Surrogate-model predictions for materials that may not exist (not first-principles results):

Compound & Symmetry & System & Theory & Activation energy for migration [eV] \\
\hline
SrCaMg₂In₂ & P-3m1 & Inᵢ diffusion, path: the easiest & ML-r²SCAN on a learned potential's paths & 0.44 \\
CeOs₂B₂ & Fddd & B vacancy diffusion, path: the easiest & ML-r²SCAN on a learned potential's paths & 3.23 \\
alpha-chromium & - & Crᵢ diffusion, path: the easiest & ML-r²SCAN on a learned potential's paths & 0.33 \\
LaAlS₃ & Pna2₁ & La vacancy diffusion, ion charge: 2, path: the easiest & ML-r²SCAN+rVV10 on a learned potential's paths & 1.77 \\